Neither calculated nor measured, every value below is a machine-learned model's estimate of what the named method would find. Some random noise has been added.

With the ML-predicted HSE06 functional, the neutral-pair binding energy for the nearest-neighbour configuration of substitutional Pt on the Ge site and Sb at a site normally held by Ge in Ge works out to about 1.5 eV.
The ML-predicted r2SCAN prediction for the interfacial work of separation of the Rh(111)/rock salt-type TiN(001) interface with an amount of Cr equivalent to 1/3 ML (remark: not checked against measurements) is 3.2 J/m².
For reference, the ML-predicted HSE06 neutral binding energy (referenced to the two isolated neutral defects, positive if pairing is favoured) for H substituting for Si as a nearest neighbour of the Pd_Si substitutional defect in SiGe, ordered as zinc blende (the real alloy is random) is about 1.8 eV.
Based on ML-predicted r2SCAN+rVV10, the relaxed film-substrate work of separation for Ta(110) in contact with TiN(110) (rock salt structure) across an interface containing 4.5e14 atoms/cm² of O (remark: this method has passed no lab check, and failed one on pairs that react) is estimated at 3.12 J/m2.
For an interstitial O atom added to a vacancy decorated with one S on adjacent substitutional sites in Si, we find the ML-predicted HSE06 capture energy (drop in energy on adding one neutral interstitial to the neutral cluster) to be 2.4 eV.
The ML-predicted HSE06 number for the binding energy (separated minus paired, all defects neutral) of an extra N atom between lattice sites and an extra Co atom between lattice sites side by side in GaAs (F-43m) is 2.0 eV.
Applied to P at a site normally held by N in the first coordination shell of the H_i defect in BN (P63/mmc) (remark: all defects neutral), ML-predicted HSE06 gives the defect-pair binding energy as 1.3 eV.
We report the ML-predicted HSE06 neutral binding energy (referenced to the two isolated neutral defects, positive if pairing is favoured) for a complex of Li at a site normally held by Si and a single Li interstitial at nearest-neighbour separation in SiGe, ordered as zinc blende (the real alloy is random) as about 1.5 eV.
